V2Zn4SiAg2O12 in P-1, at 300 K by ML-DFT-r2SCAN → phonon thermal conductivity of the isotopically pure crystal 1.1 W/m-K
Ge$_{2}$O$_{3}$(TeO$_{3}$) in Cm by ML-DFT-r2SCAN → hole effective mass 2.6 m_e
Li$_{5}$CoF$_{8}$ in Cmmm by ML-r2SCAN+U → bulk modulus 62 GPa
RhScS3 in Pnma, Sc on Rh's site, in the growth that favours it most by ML-r2SCAN with HSE06 band edges (remark: further charges may be stable) → midgap formation energy 0.5 eV
orthorhombic Ca$_{2}$Ge, (101) surface, from the bulk band edges by ML-DFT-HSE06 → VBM depth below vacuum 3.1 eV
Ag$_{3}$In(PO$_{4}$)$_{2}$ in C2/m by ML-DFT-r2SCAN → predicted E$_{gap}$ 1.7 eV
BiCuO$_{2}$ in C2/m, at a temperature of 300 K by ML-DFT-r2SCAN → phonon thermal conductivity of the isotopically pure crystal 4 W/m-K
cubic C(110) covered by cubic Pd$_{3}$Sn(111) by ML-r2SCAN+rVV10 (remark: this method failed a lab check) → work of separation per unit area 3.3 J/m2